- Cu1 Ni4 Tb1 in P-6m2, no. 187: ML-DFT (r2SCAN) plasma frequency 3.73 eV
- P2 Sc1 Ti2 Zr1 in I4mm, no. 107: ML-DFT (r2SCAN) plasma frequency 3.02 eV
- Cu4 Fe3 Ta2 in C2/m, no. 12: ML-DFT (r2SCAN) plasma frequency 3.31 eV
- Ru4 Si4 Y3 in Immm, no. 71: ML-DFT (r2SCAN) plasma frequency 3.01 eV
- B5 Be6 Ca3 Ga1 Ni6 in P4/nmm, no. 129: ML-DFT (r2SCAN) plasma frequency 3.96 eV
- Co1 K2 O12 Te3 in R-3m, no. 166: ML-DFT (r2SCAN) plasma frequency 0.99 eV
- Ca1 Co1 La2 Sn1 in P4/mmm, no. 123: ML-DFT (r2SCAN) plasma frequency 3.31 eV
- Ag3 Cl20 Cu3 K8 in R3, no. 146: ML-r2SCAN+rVV10 plasma frequency 0.93 eV
- La4 O1 Pa12 S3 Se8 Te4 in P2/m, no. 10: ML-DFT (r2SCAN) plasma frequency 1.62 eV
- Be5 C4 Sc2 in P6<sub>3</sub>/mmc, no. 194: ML-DFT (r2SCAN) Drude plasma frequency calculated with r2SCAN 2.02 eV
- YbFe in Pm-3m: ML-DFT (r2SCAN) plasma frequency 3.44 eV
- Ba2Au7Ge in P-4m2: ML-DFT (r2SCAN) plasma frequency 3.76 eV
- As3 C1 Zr5 in P6<sub>3</sub>/mcm, no. 193: ML-DFT (r2SCAN) plasma frequency 2.53 eV
- W4GaAl in Cmmm: ML-DFT (r2SCAN) plasma frequency 4.22 eV
- N4 Sc6 Zn1 in I4/mmm, no. 139: ML-DFT (r2SCAN) Drude plasma frequency calculated with r2SCAN 2.88 eV
- LaNi5Si3 in Cmcm: ML-DFT (r2SCAN) plasma frequency 2.77 eV
- CsY2Nb2TlO4 in P-6m2: ML-DFT (r2SCAN) plasma frequency 3.00 eV
- La2 Ni1 Pd1 Sb2 in I4<sub>1</sub>/amd, no. 141: ML-DFT (r2SCAN) plasma frequency 1.32 eV
- Co1 Hf1 Mn1 Zn1 in P4/mmm, no. 123: ML-DFT (r2SCAN) plasma frequency 4.01 eV
- Al3 Hf3 Ir5 Rh13 Y12 in C2/m, no. 12: ML-DFT (r2SCAN) plasma frequency 2.72 eV
- Ru1 Si1 in Cmcm, no. 63: ML-DFT (r2SCAN) plasma frequency 4.24 eV
- VCrRh in P4/nmm: ML-DFT (r2SCAN) plasma frequency 3.11 eV
- Cr1 Ir1 Pt1 in I4mm, no. 107: ML-DFT (r2SCAN) plasma frequency 5.09 eV
- Ag6 Ga3 Sr2 in R-3c, no. 167: ML-DFT (r2SCAN) plasma frequency 3.11 eV
- Cu1 Rh4 Y5 in P4/mmm, no. 123: ML-DFT (r2SCAN) plasma frequency 4.09 eV
- LaPt5Ge2 in Immm: ML-DFT (r2SCAN) plasma frequency 3.59 eV
- Cr1 Cu1 S4 V1 in Imma, no. 74: ML-r2SCAN+rVV10, from the Fermi surface mean intraband plasma frequency 1.52 eV
- Ba3Zn9V2 in Immm: ML-DFT (r2SCAN) plasma frequency 2.18 eV
- Fe3 Ge1 La1 Tc1 in P6<sub>3</sub>mc, no. 186: ML-DFT (r2SCAN) plasma frequency 2.02 eV
- Ag3 As4 Cu1 La2 in P-4m2, no. 115: ML-DFT (r2SCAN) plasma frequency 4.14 eV
- As2 B3 In2 Ru5 in R-3m, no. 166: ML-DFT (r2SCAN) plasma frequency 3.01 eV
- Se3Cu2 in I4/mmm: ML-DFT (r2SCAN) plasma frequency 4.82 eV